Approximate values from a learned model for possibly hypothetical materials (not calculations).

ML-HSE06 run on U7Y9Ba14S45 (space group P3m1), (11-20) face, from the bulk band edges finished: IP = 5.12 eV
ML-r2SCAN run on LiAl4O8H3 (space group R3m), (0001) face, from the bulk band edges finished: IP = 4.67 eV
ML-r2SCAN run on Co2Si on Si(110), with segregated Y finished: interfacial energy = 0.10 J/m2
ML-r2SCAN run on SnAl3Ca2 (space group R-3m) finished: K0 = 57 GPa
ML-r2SCAN with HSE06 band edges run on film of YSn3 on InGaP2 (001) (remark: this method failed a lab check) finished: electron Schottky barrier = 0.58 eV
ML-r2SCAN run on Fe2Y6Sr5F34 (space group Fmm2) finished: hole effective mass mh* = 34 m_0
ML-r2SCAN run on a-Te-K (5 at.% K, balance Te) (remark: a learned potential made the glass) finished: static relative permittivity εr = 39.3
ML-HSE06+SOC run on interface of In0.4375Al0.375Ga0.1875P with ZnS1−xSex (x = 0.8125), (001) orientation, at the in-plane lattice constant of GaAs (remark: this method failed a lab check) finished: CBO (ZnS0.1875Se0.8125 relative to In0.4375Al0.375Ga0.1875P) = -0.10 eV